| formula | space group | case | method | remark | result |
|---|---|---|---|---|---|
| beta-AgAlO2 | - | Si replacing Al (Si_{Al}) | ML-HSE | further charges may be stable | (+1/0) thermodynamic transition level above the valence band edge 2.41 eV |
| amorphous Si91Pb9 oxide | - | - | ML-r2SCAN with HSE06's shift | a learned potential made the glass; this method failed a lab check | predicted Tauc gap 5.64 eV |
| LiSc2GaO | P4/mmm | (101) surface | ML-r²SCAN | - | WF 3.00 eV |
| YScO3 | Ibca | - | ML-PBEsol+U | - | high-frequency dielectric constant 4.20 |
| BaCrCu2Sb2P2 | P1 | - | ML-HSE | - | predicted energy band gap 0.00 eV |
| RbLiZrS3 | P2_1/m | Li and Zr on each other's sites, charge: 0 | ML-r2SCAN+rVV10 | - | formation energy of a close antisite pair 1.43 eV |
| Bi(0001)/1L-WS2 | - | - | ML-r2SCAN+rVV10 with HSE06 band edges | this method failed a lab check | Φ_Bn 0.31 eV |
| PbTa2O6 | R-3m | Pb and Ta on each other's sites, charge: 0 | ML-r²SCAN | - | formation energy of a close antisite pair 3.35 eV |
| layered perovskite Ca3Ti2O7 | - | O vacancy (V_{O}) | ML-HSE | further charges may be stable | (+1/0) thermodynamic transition level above the valence band edge 4.17 eV |
| Dy5Ga3O12 | Ia-3d | vacancy-mediated Dy self-diffusion, ion charge: 2, path: the easiest | ML-HSE06 on a learned potential's paths | - | migration barrier E_m 2.35 eV |
| BaMg5Sb4 | P-3m1 | (0001) surface | ML-r2SCAN+rVV10 | - | VBM depth below vacuum 4.20 eV |
| film of hexagonal TiB2(10-12) on tetragonal Th2N2Te(103) | - | - | ML-r2SCAN+rVV10 with HSE06 band edges | this method failed a lab check | Φ_Bn 0.68 eV |
| YAuSn | F-43m | Au and Sn on each other's sites, charge: 0 | ML-r²SCAN | - | formation energy of a close antisite pair 3.06 eV |
| amorphous As44W9Sb10Ag37 | - | - | ML-r2SCAN+rVV10 | a learned potential made the glass | per-atom formation energy 0.20 eV atom⁻¹ |
| CrB2O6 | P-6 | (10-10)-oriented surface | ML-RPBE | - | ΔE_H2O* (RPBE) -0.57 eV |
| FeH19C16Br3N | Pnma | - | ML-r2SCAN+rVV10 | - | effective mass of electrons 19.7 mₑ |